Rough figures, taken from calculations and perturbed at random

approximate HSE06 predicts that a N atom at an interstitial site beside Fe replacing a Ga atom in hexagonal GaN has a ε(+1/0) − E_V of 1.45 eV.
approximate HSE06 predicts that N on O's site next to Si on Ga's site in β-Ga2O3 in C2/m (remark: N_O–Si_Ga(+5) is lower with its parts further apart; N_O–Si_Ga(+5) has rearranged away from the named sites; the host may rearrange around N_O–Si_Ga(+5); N_O–Si_Ga(+5) may not be converged) has a +5/+2 thermodynamic level (from VBM) of 0.45 eV.
approximate HSE06 predicts that the C_O substitutional defect next to C occupying one O site in monoclinic HfO2 in P21/c (remark: C_O–C_O(+6) may not be converged; C_O–C_O(+4) has rearranged away from the named sites; a level of C_O–C_O may be missing) has a E(+6/+4) − E_VBM of 1.72 eV.
approximate HSE06 gives P substituting for Ge paired with a Ge vacancy in germanium a ε(-2/-3) referenced to the valence band edge of 0.98 eV.
approximate HSE06 gives a H_i interstitial beside Mg in place of one C atom in C in Fd-3m a E(0/-1) − E_VBM of 2.03 eV.
approximate HSE06 predicts that a complex of silicon on the gallium site and a V_In vacancy in CuAu-I ordered InGaAs2 (an ordered alloy) (remark: Si_Ga–v_In(+1) can rearrange into a lower defect; Si_Ga–v_In can rearrange into a lower defect; at or just beyond a band edge in HSE06) has a transition level above valence band (+1/0) of 0.22 eV.
approximate HSE06 predicts that a missing oxygen atom beside a carbon atom occupying an oxygen site in α-Al2O3 (remark: C_O–v_O(+4) may not be converged) has a ε(+4/+2) referenced to the valence band edge of 2.41 eV.
approximate HSE06 predicts that a missing B atom in cubic BAs in F-43m (remark: at or just beyond a band edge in HSE06) has a location of ε(+1/0) above the valence band edge of -0.04 eV.
approximate HSE06 gives a complex of Al substituting for Si and P occupying one Si site at nearest-neighbour separation in hafnon (HfSiO4) (remark: Al_Si–P_Si(-2) has rearranged away from the named sites) a ε(0/-2) − E_V of 5.75 eV.
approximate HSE06 predicts that N occupying one O site as a nearest neighbour of a single N atom replacing O in rock-salt MgO (remark: N_O–N_O(+4) may not be converged) has a +4/+3 charge-state transition energy above the VBM of -0.11 eV.
approximate HSE06 gives a nearest-neighbor pair of a Mg_Ti substitution and substitutional Al on the Ti sublattice in rutile TiO2 (remark: sensitive to the host's soft mode) a transition level above valence band (0/-3) of 0.73 eV.
approximate HSE06 gives Ge on Al's site next to S on N's site in wurtzite AlN in P63mc a +2/0 level relative to the VBM of 4.01 eV.
approximate HSE06 predicts that the C_Si-N_i pair in 4H-SiC in P63mc (remark: the host may rearrange around C_Si–N_i(+3); C_Si–N_i(+2) can rearrange into a lower defect; the host may rearrange around C_Si–N_i(+2); C_Si–N_i can rearrange into a lower defect) has a ε(+3/+2) − E_V of -0.15 eV.
approximate HSE06 gives a V_O vacancy beside a V_Ga vacancy in crystalline InGaZnO4, with Ga and Zn ordered in rows (remark: the host may rearrange around v_Ga–v_O(+2); a lower state of v_Ga–v_O(+2) may be missing) a transition level above valence band (+2/0) of 0.74 eV.
approximate HSE06 gives Ta on Hf's site next to interstitial O in HfZrO4 in Pc (an ordered alloy) a thermodynamic -1/-2 level above the valence band of 4.98 eV.
approximate HSE06 gives a nearest-neighbor pair of a missing silicon atom and a carbon atom occupying a silicon site in beta-Si3N4 in P63/m (remark: C_Si–v_Si(+1) can rearrange into a lower defect; the host may rearrange around C_Si–v_Si(+1); C_Si–v_Si can rearrange into a lower defect) a +1/0 level, VBM-referenced of 0.6 eV.
approximate HSE06 predicts that N on S's site next to Nb on Mo's site in 2H-MoS2 has a transition level above valence band (0/-1) of 0.79 eV.
approximate HSE06 predicts that the N_O substitutional defect in the first coordination shell of an empty O lattice site in bixbyite Y2O3 (remark: N_O–v_O(+5) may not be converged) has a ε(+5/+4) − E_V of 0.84 eV.
approximate HSE06 predicts that one Al atom in place of a host Ge atom and the As-on-Ge substitution on neighbouring sites in rutile GeO2 (remark: at or just beyond a band edge in HSE06) has a 0/-2 charge-state transition energy above the VBM of 4.4 eV.
approximate HSE06 gives a W_In substitution beside C substituting for O in bixbyite In2O3 (remark: C_O–W_In(+6) has rearranged away from the named sites; the host may rearrange around C_O–W_In(+6); C_O–W_In(+6) may not be converged; C_O–W_In(+5) has rearranged away from the named sites; the host may rearrange around C_O–W_In(+5); C_O–W_In(+5) may not be converged; a level of C_O–W_In may be missing) a +6/+5 thermodynamic level (from VBM) of 0.96 eV.
approximate HSE06 gives a Se_Si substitution next to a vacancy on the Si site in diamond cubic Si a ε(+1/0) referenced to the valence band edge of 0.22 eV.
approximate HSE06 predicts that a nearest-neighbor pair of a Cu atom at an interstitial site and Zr in place of one Si atom in α-quartz SiO2 (remark: the host may rearrange around Zr_Si–Cu_i(-1)) has a thermodynamic +1/-1 level above the valence band of 5.62 eV.
approximate HSE06 predicts that Zr vacancy in zircon (ZrSiO4) (remark: the host may rearrange around v_Zr(0)) has a thermodynamic 0/-2 level above the valence band of 1.34 eV.
approximate HSE06 gives tin substituting for zinc beside an indium atom occupying a zinc site in wurtzite ZnO a transition level above valence band (+2/+1) of 2.27 eV.
approximate HSE06 predicts that N on O's site next to a vacancy of Sn in litharge-type SnO has an energy of the -1/-3 transition above the valence band top of -0.07 eV.